Rough figures, taken from calculations and perturbed at random

Formula & Space group & Case & Method & Remark & Result \\
\hline
beta-Ga$_{2}$O$_{3}$ & - & complex of a Mg atom occupying a Ga lattice site and a Ga self-interstitial & approximate HSE06 & - & binding energy (positive if they attract) (Fermi level at the host's own trapped hole's level) 1.27 eV \\
HfSiO$_{4}$ & I4$_{1}$/amd, tetragonal & complex of a B atom occupying a Si lattice site and a P atom occupying a Si lattice site & approximate HSE06 & some electrons of B_Si–P_Si(-4) may be the host's own; B_Si–P_Si(-4) may not be converged; some electrons of P_Si(-3) may be the host's own & binding energy (positive if they attract) (B_Si(-1) + P_Si(-3) → B_Si–P_Si(-4)) -0.65 eV \\
AlAs & F-43m & Mg migration by the interstitial mechanism, zinc-blende, charge +2 & approximate r2SCAN & - & migration barrier (in all three dimensions) 1.59 eV \\
4H-SiC & - & complex of a F atom occupying a C lattice site and O at an interstitial site & approximate HSE06 & - & binding energy (positive if they attract) (between neutral defects) 5.33 eV \\
zinc blende GaP & - & complex of a Mg atom occupying a Ga lattice site and a Ga-site vacancy & approximate HSE06 & Mg_Ga–v_Ga(0) can rearrange into a lower defect; Mg_Ga–v_Ga can rearrange into a lower defect; v_Ga can rearrange into a lower defect & binding energy (positive if they attract) (between neutral defects) 0.85 eV \\
m-HfO$_{2}$ & - & complex of an Y atom occupying a Hf lattice site and H at an interstitial site & approximate HSE06 & - & transition level above valence band (+1/0) 0.42 eV \\
fluorite-type CaF$_{2}$ & - & vacancy-assisted diffusion of substitutional Cl on F sites, q=+1 & approximate r2SCAN & - & migration barrier (in all three dimensions) 0.33 eV \\
wurtzite GaN & P63mc & As on N's site next to Ca on Ga's site & approximate HSE06 & As_N–Ca_Ga(+4) can rearrange into a lower defect; As_N–Ca_Ga(+4) may not be converged; As_N–Ca_Ga can rearrange into a lower defect; the host may rearrange around As_N–Ca_Ga(+4) & transition level below conduction band (+4/+3) 2.98 eV \\
wurtzite AlN & P63mc & S on N's site next to Sc on Al's site & approximate HSE06 & - & binding energy (positive if they attract) (S_N(+1) + Sc_Al(0) → S_N–Sc_Al(+1)) 0.42 eV \\
monoclinic ZrO2 & P21/c & La on Zr's site next to Mg on Zr's site & approximate HSE06 & the host may rearrange around La_Zr–Mg_Zr(-1) & binding energy (positive if they attract) (La_Zr(-1) + Mg_Zr(0) → La_Zr–Mg_Zr(-1)) 0.47 eV \\
bcc Nb & - & vacancy-assisted diffusion of substitutional Mg on Nb sites & approximate r2SCAN & - & migration barrier (in all three dimensions) 0.4 eV \\
zinc blende ZnS & - & interstitial In (In$_{\mathrm{i}}$) diffusion, q=+1 & approximate r2SCAN & - & migration barrier (in all three dimensions) 0.28 eV \\
InGaZnO$_{4}$ & P2/m, monoclinic & complex of a Sn atom occupying a Ga lattice site and a Ga-site vacancy, ordered alloy structure & approximate HSE06 & the host may rearrange around Sn_Ga–v_Ga(+1) & transition level below conduction band (+1/-2) 1.8 eV \\
molybdenite (MoS$_{2}$) & P6$_{3}$/mmc, hexagonal & complex of a P atom occupying a S lattice site and a W atom occupying a Mo lattice site & approximate HSE06 & - & binding energy (positive if they attract) (P_S(-1) + W_Mo(0) → P_S–W_Mo(-1)) -0.25 eV \\
zinc blende BN & - & interstitial S (S$_{\mathrm{i}}$) diffusion, q=+2, unpaired electrons: 2 & approximate HSE06 & If the spin changes on the way, to 0 unpaired electrons, the barrier in r2SCAN could be as low as 4.10 eV; If the spin changes on the way, to 0 unpaired electrons, the barrier in HSE06 could be as low as 4.08 eV & migration barrier (in all three dimensions) 4.74 eV \\
HfZrO4 & Pc & Y on Hf's site next to Y on Hf's site, an ordered alloy & approximate HSE06 & - & binding energy (positive if they attract) (Y_Hf(0) + Y_Hf(0) → Y_Hf–Y_Hf(0)) -0.38 eV \\